Surrogate-model predictions

* corundum (Al2O3), S_O-Li_i complex: ML-predicted HSE06 (remark: shallow levels aren't counted) +5/+3 thermodynamic level (from VBM) 0.21 eV
* In0.5Ga0.5As, with In and Ga in alternate (001) planes (the real alloy is mostly random), Sr on In's site next to Zn on In's site: ML-estimated HSE06 energy gain upon Sr_In(-1) + Zn_In(-1) → Sr_In–Zn_In(-2) -0.22 eV
* Y2O3 (Ia-3), interstitially diffusing B, q = -1, bixbyite: ML-predicted HSE06 migration barrier 1.86 eV
* α-quartz SiO2, single S atom replacing O and substitutional F on the O site on neighbouring sites: ML-HSE06 E_B (neutral) 0.53 eV
* β-Si3N4, Si at a N site next to Sn in place of one Si atom: surrogate HSE06 (remark: shallow levels aren't counted) +1/-1 ionization level above the VBM 2.62 eV
* wurtzite AlN, bromine in place of one nitrogen atom paired with scandium replacing an aluminum atom: ML-estimated HSE06 (remark: shallow levels aren't counted) +2/+1 ionization level above the VBM 4.2 eV
* InGaZnO4 (P2/m), W on the In sublattice paired with substitutional W on the Zn site at nearest-neighbour distance, an ordered alloy: ML-HSE06 binding energy (positive if they attract) (Fermi level at the conduction band's bottom) -0.03 eV
* HfO2 (Pca21), Mn replacing a Hf atom next to Sc at a Hf site: ML-predicted HSE06 binding energy (positive if they attract) (between neutral defects) 0.79 eV
* cubic InP (F-43m), Fe at an interstitial site and an interstitial Na atom on neighbouring sites: ML-predicted HSE06 (remark: shallow levels aren't counted) ε(+2/+1) above the valence band maximum 0.65 eV
* wurtzite ZnO, Ni_i defect next to K at a site normally held by Zn: surrogate HSE06 (remark: shallow levels aren't counted) E_C − ε(+1/0) 0.93 eV
* SiGe, ordered as zinc blende (the real alloy is random), Zn_Si substitutional defect and the Ni_i defect on neighbouring sites: ML-HSE06 charge-conserving binding energy for Zn_Si(-1) + Ni_i(0) → Zn_Si–Ni_i(-1) 0.71 eV
* Ge-I, nearest-neighbour pair of In at a site normally held by Ge and Zn at a site normally held by Ge: ML-HSE06 binding energy associated with In_Ge(-1) + Zn_Ge(-2) → In_Ge–Zn_Ge(-3) -0.88 eV
* rutile SnO2 (P42/mnm), As on Sn's site next to a vacancy of O: ML-HSE06 (remark: shallow levels aren't counted) +3/+1 level, VBM-referenced 1.63 eV
* zinc-blende ZnS (F-43m), single Re atom replacing Zn as a nearest neighbour of the Cl_S substitutional defect: ML-HSE06 binding energy (positive if they attract) (between neutral defects) 1.32 eV
* ZrSiO4 (I41/amd), Fe at a site normally held by Zr and a single W atom replacing Si on neighbouring sites: ML-estimated HSE06 energy lowering upon pairing, Fe_Zr(+1) + W_Si(+2) → Fe_Zr–W_Si(+3) -0.57 eV
* 4H-SiC (P63mc), complex of a Si atom occupying a C site and a vacant C site: ML-HSE06 fixed-charge binding energy for Si_C(0) + v_C(0) → Si_C–v_C(0) 1.21 eV
* quartz-type GeO2, single K interstitial as a nearest neighbour of Mn occupying one Ge site: ML-HSE06 binding energy (positive if they attract) (Fermi level at mid-gap) 0.28 eV
* AlAs (F-43m), Ni interstitial in the +2 charge state, zinc-blende: ML-r2SCAN rate-limiting migration barrier 0.63 eV
* tetragonal SnO, W_Sn-Y_Sn pair: ML-predicted HSE06 (remark: shallow levels aren't counted) position of the +2/+1 level above the VBM 0.26 eV
* hexagonal GaN, Zr substituting for Ga beside Sn replacing a Ga atom: surrogate HSE06 binding energy at E_F = the conduction band's bottom -0.28 eV
* HfZrO4 (Pc), substitutional W on the Hf sublattice next to interstitial N, an ordered alloy: ML-HSE06 (remark: shallow levels aren't counted) ε(+1/0) referenced to the valence band edge 3.41 eV
* monoclinic Ga2O3, Ba on Ga's site next to interstitial H: ML-predicted HSE06 binding energy in the neutral charge state 3.8 eV
* fluorite CaF2, C_i interstitial beside a Nb_Ca substitution: estimated HSE06 pair binding energy (Nb_Ca(-1) + C_i(-1) → Nb_Ca–C_i(-2)) 1.26 eV
* monoclinic ZrO2, Ge_Zr substitutional defect paired with a single Ba atom replacing Zr at nearest-neighbour distance: estimated HSE06 (remark: shallow levels aren't counted) (-2/-4) level measured from the valence band maximum 4.3 eV
* cubic BAs (F-43m), vacant B site immediately neighbouring a single W atom replacing B: ML-estimated HSE06 (remark: shallow levels aren't counted) 0/-1 level relative to the VBM 1.26 eV
* zinc-blende CdTe, complex of niobium on the cadmium site and titanium on the cadmium site: estimated HSE06 binding energy (positive if they attract) (between neutral defects) -0.03 eV
* diamond, P on the C site next to a Fe atom at an interstitial site: ML-estimated HSE06 defect-pair binding energy for P_C(0) + Fe_i(-1) → P_C–Fe_i(-1) 2.44 eV
* rhombohedral perovskite LaAlO3, Nb at an Al site next to a vacancy on the La site: ML-predicted HSE06 binding energy (Fermi level at the valence band's top) 0 eV
* zinc-blende GaP (F-43m), Ta in place of one Ga atom next to W at a Ga site: surrogate HSE06 (remark: shallow levels aren't counted) +2/+1 level below the conduction band minimum 1.36 eV
* HfSiO4, As on interstitial sites [+1], zircon-type: estimated r2SCAN hopping barrier for long-range diffusion 0.79 eV
* hexagonal La2O3 (P-3m1), substitutional Te on the O site immediately neighbouring the Lu_La substitutional defect: estimated HSE06 (remark: shallow levels aren't counted) thermodynamic -1/-2 level above the valence band 5.18 eV
* fluorite CeO2, Ca_Ce-V_O pair: ML-HSE06 binding energy (positive if they attract) (Ca_Ce(-2) + v_O(+1) → Ca_Ce–v_O(-1)) 0.68 eV